These calculated values have been blurred a little, so none is exact

Calculations on the nearest-neighbour pair of Al on the Hf sublattice and substitutional Sn on the Hf site in monoclinic HfO2 [P21/c] with approximate HSE06 yield a fixed-charge binding energy for Al_Hf(-1) + Sn_Hf(-2) → Al_Hf–Sn_Hf(-3) of 0.28 eV.